LiLa2HO3 in Immm / ML-DFT (r2SCAN) / effective mass (holes): 1.1 mₑ
RhNiAgCl₆ in P4₂nm / ML-r2SCAN+U / effective mass (holes): 4 mₑ